Surrogate-model predictions

film of Fm3̄m Cs₂PtCl₆(100) on Pnma Cd₂GeAs₄(001)
functional: ML-predicted r2SCAN+rVV10
ideal work of separation: 0.18 J/m²

film of P6₃mc MgTe(112̄0) on I4/mmm Sr₂ZnN₂(001)
functional: ML-predicted r2SCAN+rVV10
ideal work of separation: 0.89 J/m²

Pm-3m TiRu(100) on P21/c TaON(11-1)
functional: ML-predicted r2SCAN+rVV10
remark: this method failed a lab check: work of separation
ideal work of separation: 3.2 J/m²

Ga(010) on NaTaO3(001) (orthorhombic perovskite structure)
functional: ML-predicted r2SCAN+rVV10
remark: this method failed a lab check: a work of adhesion's change between two substrates
ideal work of separation: 0.77 J/m²

P4/mmm MnIr(110) on P-62m TaN(10-11)
functional: ML-predicted r2SCAN+rVV10
ideal work of separation: 3.58 J/m²

film of Pmn2₁ WTe₂(001) on Pn3̄m Cu₂O(111)
functional: ML-predicted r2SCAN+rVV10
remark: this method failed a lab check: work of separation
ideal work of separation: 0.54 J/m²

Ce(111) on Nb2O5(110) (B-type pentoxide structure)
functional: ML-predicted r2SCAN+rVV10
remark: this method failed a lab check: a work of adhesion's change between two substrates
ideal work of separation: 2.66 J/m²

Nb(110) coating on Y-terminated aluminium diboride-structured YB₂(112̄1)
functional: ML-predicted r2SCAN+rVV10
remark: this method has passed no lab check, and failed one on pairs that react
ideal work of separation: 2.2 J/m²

film of Fm3̄m InTe(100) on Pm3̄m HoTl(110)
functional: ML-predicted r2SCAN+rVV10
ideal work of separation: 1.32 J/m²

film of P6/mmm LaGa₂(0001) on Fm3̄m Cs₂PtCl₆(100)
functional: ML-predicted r2SCAN+rVV10
remark: this method failed a lab check: work of separation
ideal work of separation: 1.96 J/m²

film of Pnma NiSi(111) on P6₃/mmc Ta₂AlC(0001)
functional: ML-predicted r2SCAN+rVV10
ideal work of separation: 4.63 J/m²

film of I4/mmm Ba₂PbO₄(112) on C2/c Nb₂O₅(001)
functional: ML-predicted r2SCAN+rVV10
ideal work of separation: 1.59 J/m²

film of Cmcm BaZnOS(010) on Fd3̄m ZnCr₂O₄(100)
functional: ML-predicted r2SCAN+rVV10
ideal work of separation: 0.93 J/m²

film of F4̄3m ZnS(110) on P4/nmm LaSF(001)
functional: ML-predicted r2SCAN+rVV10
ideal work of separation: 0.34 J/m²

film of I4/mmm Ba₂PbO₄(110) on R3̄m RbLuO₂(0001)
functional: ML-predicted r2SCAN+rVV10
ideal work of separation: 0.51 J/m²

film of Fm3̄m Co(100) on I4/m Zr₅Te₄(110)
functional: ML-predicted r2SCAN+rVV10
ideal work of separation: 1.89 J/m²